Estimates for ideal, clean interfaces

TiAl₃(112) [I4/mmm] on top of MoO₂(100) [P4₂/mnm] / ML-estimated r2SCAN+rVV10 / work of interfacial separation 2.68 J m-2
W(110) [Im3̄m] on top of FeCo(110) [Pm3̄m] / ML-estimated r2SCAN+rVV10 / work of interfacial separation 5.42 J m-2
TbMg(100) [Pm3̄m] on top of Pb₂ZrTiO₆(110) [I4mm] [perovskite (100)] / ML-estimated r2SCAN+rVV10 (remark: this method failed a lab check: work of separation) / work of interfacial separation 2.72 J m-2
NiSi(001) [Pnma] on top of Pd₃Te₂(021) [Cmcm] / ML-estimated r2SCAN+rVV10 / work of interfacial separation 2.54 J m-2
Lu(101̄1) [P6₃/mmc] on top of DyCl₃(001) [Cmcm] / ML-estimated r2SCAN+rVV10 (remark: this method failed a lab check: work of separation) / work of interfacial separation 1.8 J m-2
Pm-3m TiIr3(111) on R-3m NiCl2(0001) / ML-estimated r2SCAN+rVV10 (remark: this method failed a lab check: work of separation) / work of interfacial separation 0.45 J m-2
ZrSi(010) [Cmcm] on top of Cu₂ZnGeSe₄(001) [I4̄2m] / ML-estimated r2SCAN+rVV10 (remark: this method failed a lab check: work of separation) / work of interfacial separation 1.56 J m-2
Mg₃NF₃(100) [Pm3̄m] on top of ZnTe(100) [F4̄3m] / ML-estimated r2SCAN+rVV10 / work of interfacial separation 0.88 J m-2
P4/nmm LaOF(100) on Fm-3m PbF2(110) / ML-estimated r2SCAN+rVV10 / work of interfacial separation 1.47 J m-2
NdAlO₃(112̄0) [R3̄c] on top of HfZrO₄(001) [P2₁] [ferroelectric hafnia (100)] / ML-estimated r2SCAN+rVV10 / work of interfacial separation 2.12 J m-2
Pt(100) [Fm3̄m] on top of Sr₂NI(0001) [R3̄m] / ML-estimated r2SCAN+rVV10 (remark: this method failed a lab check: work of separation) / work of interfacial separation 0.79 J m-2
Pb(111) [Fm3̄m] on top of YbSi₂(112̄1) [P6/mmm] / ML-estimated r2SCAN+rVV10 / work of interfacial separation 1.15 J m-2
PdS(101) [P4₂/m] on top of Ca₃SiO(100) [Pnma] / ML-estimated r2SCAN+rVV10 / work of interfacial separation 2.52 J m-2
YSb(100) [Fm3̄m] on top of GaSb(110) [F4̄3m] / ML-estimated r2SCAN+rVV10 (remark: this method failed a lab check: work of separation) / work of interfacial separation 0.58 J m-2
Pm-3m ScPt3(110) on F-43m CuBr(110) / ML-estimated r2SCAN+rVV10 (remark: this method failed a lab check: work of separation) / work of interfacial separation 1.69 J m-2
CaO(001)–V(110) interface / ML-estimated r2SCAN+rVV10 (remark: this method failed a lab check: a work of adhesion's change between two substrates) / work of separation (WoS) 1.22 J m-2
PtSb(101̄0) [P6₃/mmc] on top of La₂O₂S(0001) [P3̄m1] / ML-estimated r2SCAN+rVV10 (remark: this method failed a lab check: work of separation) / work of interfacial separation 0.45 J m-2
V₂GaC(0001) [P6₃/mmc] on top of Cu₃Ge(001) [Pmmn] / ML-estimated r2SCAN+rVV10 / work of interfacial separation 4.08 J m-2
NiTe₂(0001) [P3̄m1] on top of AuSn₄(001) [Ccce] / ML-estimated r2SCAN+rVV10 / work of interfacial separation 0.69 J m-2
Co₂MnSi(111) [Fm3̄m] on top of HfH₂(112) [I4/mmm] / ML-estimated r2SCAN+rVV10 / work of interfacial separation 3.53 J m-2
MoC(101̄0) [P6̄m2] on top of LaLuO₃(001) [Pnma] / ML-estimated r2SCAN+rVV10 (remark: this method failed a lab check: work of separation) / work of interfacial separation 1.82 J m-2
YNi₂(100) [Fd3̄m] on top of Zr(101̄0) [P6₃/mmc] / ML-estimated r2SCAN+rVV10 / work of interfacial separation 3.51 J m-2
Pm-3m Ba3SnO(100) on Pnma Sb2S3(100) / ML-estimated r2SCAN+rVV10 (remark: this method failed a lab check: work of separation) / work of interfacial separation 1.58 J m-2
CrO₂(100) [P4₂/mnm] on top of CdSe(101̄0) [P6₃mc] / ML-estimated r2SCAN+rVV10 (remark: this method failed a lab check: work of separation) / work of interfacial separation 0.75 J m-2